These calculated values have been blurred a little, so none is exact

Formula  System  Theory  Result
zinc-blende CdTe  complex of In replacing a Cd atom and In replacing a Cd atom  approximate HSE06  binding energy (positive if they attract) (Fermi level at the valence band's top) -0.51 eV
wurtzite AlN  N vacancy  approximate HSE06  ε(+1/0) − E_V 3.7 eV